Surrogate-model predictions

crystal	method	remark	work of separation W_sep [J/m²]
cubic ScPt3(111) on hexagonal Hf(0001)	surrogate r2SCAN+rVV10	-	5.04
cubic HfW2(100) on bcc W(110)	surrogate r2SCAN+rVV10	-	5.63
rhombohedral ScCl3(0001) on α-BiNbO4(010)	surrogate r2SCAN+rVV10	-	0.16
orthorhombic ZnSiN2(100) on orthorhombic CsCuO(010)	surrogate r2SCAN+rVV10	-	0.8
tetragonal AgGaS2(101) on tetragonal ZnCN2(110)	surrogate r2SCAN+rVV10	-	1.07
trigonal BeF2(10-11) on cubic GaAs(110)	surrogate r2SCAN+rVV10	-	0.28
trigonal CaMg2As2(0001) on orthorhombic CsCuO(110)	surrogate r2SCAN+rVV10	-	0.51
Pbcn W2C(010) on Fm-3m K2S(111)	surrogate r2SCAN+rVV10	this method failed a lab check: work of separation	1.14
Ruddlesden-Popper Ca3Ti2O7(100) on cubic AlP(100)	surrogate r2SCAN+rVV10	-	1.77
monoclinic Pt3Si(110) on tetragonal SrCu2O2(100)	surrogate r2SCAN+rVV10	this method failed a lab check: work of separation	1.92
cubic YSe(100) on cubic CaSe(100)	surrogate r2SCAN+rVV10	this method failed a lab check: work of separation	1.16
cubic YbHg(110) on tetragonal Nb5Si3(101)	surrogate r2SCAN+rVV10	-	2.5
rock-salt PaN(111) on cuprite Cu2O(111)	surrogate r2SCAN+rVV10	this method failed a lab check: work of separation	4.46
I4/mmm In(110) on P-6m2 TaN(11-20)	surrogate r2SCAN+rVV10	-	2.37
cubic MgAu(110) on rhombohedral MgPSe3(0001)	surrogate r2SCAN+rVV10	this method failed a lab check: work of separation	0.46
P-421m AgYTe2(101) on P42/mnm TiO2(100)	surrogate r2SCAN+rVV10	-	0.71
hexagonal LaZn5(11-21) on orthorhombic Nb2C(100)	surrogate r2SCAN+rVV10	-	3.48
Fd-3m Ge(111) on Pnma YCuS2(001)	surrogate r2SCAN+rVV10	-	0.85
cubic GeTe(111) on monoclinic AlNbO4(001)	surrogate r2SCAN+rVV10	-	0.34
P63/mmc NiSb(10-10) on Fm-3m Co(111)	surrogate r2SCAN+rVV10	-	2.08
orthorhombic IrGe(001) on tetragonal BaTiO3(100)	surrogate r2SCAN+rVV10	this method failed a lab check: work of separation	1.22
fcc Au(110) on rhombohedral Fe2O3(0001)	surrogate r2SCAN+rVV10	this method failed a lab check: work of separation	1.26
P4/mmm FePt(100) on F-43m VFeSb(100)	surrogate r2SCAN+rVV10	this method failed a lab check: work of separation	3.43
P63/mmc Ru2B3(10-12) on I41/a BaMoO4(101)	surrogate r2SCAN+rVV10	this method failed a lab check: work of separation	1.25